As0.72Ge0.14S0.14 glass by ML-r2SCAN+rVV10 (remark: a learned potential made the glass) => density (d) 4.46 g/cm³
amorphous Si28Ge44Sb28 by ML-r2SCAN+rVV10 (remark: a learned potential made the glass) => density (d) 5.02 g/cm³
In0.59Hf0.16Sr0.16Zr0.09O1.54 glass by ML-r2SCAN+rVV10 (remark: a learned potential made the glass) => density (d) 6.72 g/cm³
Se0.56Ge0.23Sb0.13S0.08 glass by ML-r2SCAN+rVV10 (remark: a learned potential made the glass) => density (d) 4.36 g/cm³
Ta0.35Ge0.26Hf0.23Ti0.16O2.17 glass by ML-r2SCAN+rVV10 (remark: a learned potential made the glass) => density (d) 6.50 g/cm³
Te0.64Se0.25Sb0.11 glass by ML-r2SCAN+rVV10 (remark: a learned potential made the glass) => density (d) 5.55 g/cm³
B0.59Si0.26Hf0.15O1.71 glass by ML-r2SCAN+rVV10 (remark: a learned potential made the glass) => density (d) 3.07 g/cm³
amorphous Hf62Zr38 oxynitride with 7% N by ML-r2SCAN+rVV10 (remark: a learned potential made the glass) => density (d) 8.05 g/cm³
amorphous Al84Si16 oxynitride with 12% N by ML-r2SCAN+rVV10 (remark: a learned potential made the glass) => density (d) 3.06 g/cm³
Y0.54Ta0.24Ti0.22O1.85 glass by ML-r2SCAN+rVV10 (remark: a learned potential made the glass) => density (d) 5.88 g/cm³
amorphous Ga21Ge13Se66 by ML-r2SCAN+rVV10 (remark: a learned potential made the glass) => density (d) 4.46 g/cm³
TeSiOx glass (Te:Si = 81:19) by ML-r2SCAN+rVV10 (remark: a learned potential made the glass) => density (d) 5.09 g/cm³
amorphous Zr17As14S69 by ML-r2SCAN+rVV10 (remark: a learned potential made the glass) => density (d) 3.25 g/cm³
amorphous Nb76Zr15B9 by ML-r2SCAN (remark: a learned potential made the glass) => density (d) 7.74 g/cm³
zirconium magnesium oxynitride glass (Zr0.76Mg0.24O1.032N0.486) by ML-r2SCAN+rVV10 (remark: a learned potential made the glass) => density (d) 5.09 g/cm³
Nb0.62B0.2Zr0.18O2.21 glass by ML-r2SCAN+rVV10 (remark: a learned potential made the glass) => density (d) 4.15 g/cm³
barium scandium oxynitride glass (Ba0.61Sc0.39O0.478N0.478) by ML-r2SCAN+rVV10 (remark: a learned potential made the glass) => density (d) 4.81 g/cm³
In0.87Si0.07Zn0.06Ox glass by ML-r2SCAN+rVV10 (remark: a learned potential made the glass) => density (d) 6.55 g/cm³
Hf0.45Si0.42Sr0.13O1.87 glass by ML-r2SCAN+rVV10 (remark: a learned potential made the glass) => density (d) 5.66 g/cm³
Se0.44Sb0.26Ge0.16Si0.14 glass by ML-r2SCAN+rVV10 (remark: a learned potential made the glass) => density (d) 4.59 g/cm³
non-crystalline W0.78Zn0.22 by ML-r2SCAN (remark: a learned potential made the glass) => density (d) 16.40 g/cm³
Te0.47As0.43Ge0.1 glass by ML-r2SCAN+rVV10 (remark: a learned potential made the glass) => density (d) 5.24 g/cm³
non-crystalline Co0.88Zr0.07Si0.05 by ML-r2SCAN (remark: a learned potential made the glass) => density (d) 8.47 g/cm³
Zn0.76Mg0.13Zr0.11Ox glass by ML-r2SCAN+rVV10 (remark: a learned potential made the glass) => density (d) 5.22 g/cm³
non-crystalline Zr0.52Ca0.26Mg0.22 by ML-r2SCAN (remark: a learned potential made the glass) => density (d) 3.73 g/cm³
tantalum calcium oxynitride glass (Ta0.88Ca0.12O0.478N1.228) by ML-r2SCAN+rVV10 (remark: a learned potential made the glass) => density (d) 8.67 g/cm³
amorphous 81TiO2–19Sc2O3 (mol%) by ML-r2SCAN+rVV10 (remark: a learned potential made the glass) => density (d) 3.92 g/cm³
Zr0.75Ca0.25O1.75 glass by ML-r2SCAN+rVV10 (remark: a learned potential made the glass) => density (d) 4.88 g/cm³
Se0.74Ga0.21Si0.05 glass by ML-r2SCAN+rVV10 (remark: a learned potential made the glass) => density (d) 4.33 g/cm³
Te0.44Ge0.41Se0.09Sb0.06 glass by ML-r2SCAN+rVV10 (remark: a learned potential made the glass) => density (d) 5.45 g/cm³
La0.71Ba0.15Hf0.14O1.5 glass by ML-r2SCAN+rVV10 (remark: a learned potential made the glass) => density (d) 6.45 g/cm³
amorphous Ta78K22 oxide by ML-r2SCAN+rVV10 (remark: a learned potential made the glass) => density (d) 6.79 g/cm³